Estimates, from a fitted model

For each compound: ML-estimated formation enthalpy per atom [eV/atom]; ML-estimated Hill shear modulus [gigapascals]; ML-estimated thermal conductivity [W/(cm K)]; ML-estimated atomic volume [Å³ per atom]
Cu12In4S13, -0.48 23 0.0146 18.4
Mg0.19Zn0.81O, -2.1 45 0.162 12.0
Ca3P2, -1.3 26 0.0387 27
ZnGe (Pm-3m), 0.04 28 0.416 18.1
Cs2KLaBr6, -2.2 6.5 0.0053 42
Nd2N2O2, -2.4 63 0.0390 14.2
La3Ge5, -0.8 35 0.066 24
CrAs2 (Pnnm), -0.22 80 0.066 16.3
Ti8N7, -1.8 170 0.364 10.0
Mn0.16Fe1.84S3O19.75H15.5, -1.3 17 0.0214 9.5
CuH6SeO7, -1.0 17 0.0206 9.4
AuAl2Na, -0.36 31 0.248 18.9
YTa3 (P6_3/mmc), 0.04 39 0.111 21
LiCd4I6Cl3, -1.0 7.9 0.00447 33
SmKCs2Cl6, -2.5 9 0.0072 35
BiRe2CO10, -1.5 19 0.0146 15.2
Bi2Sn4Te7, -0.30 18 0.0065 32
TlNaS2, -0.69 14 0.0100 24
AlCs3Br3F10, -2.3 9 0.0058 21
GdH3S3, -1.0 18 0.0160 15.7
AlS, -1.2 21 0.116 21
NaAs4ClO6, -1.5 18 0.0229 16.6
Cs2Ge3O7, -2.1 22 0.0227 17.8
Te0.94Se0.06I3, -0.12 6.4 0.0050 41
Mo2.35Pt1.65, -0.25 110 0.163 15.3
B12H12INa3, -0.38 13 0.0210 11.2
W3Co2S8, -0.72 47 0.065 16.7
EuGe2, -0.62 28 0.081 23
CrTe3, -0.27 21 0.0424 27
Cu2TiO4, -1.9 52 0.0355 10.8
Nd7In3O2, -1.3 38 0.127 26
Mg3Al2Ge3O12, -2.7 90 0.0430 9.9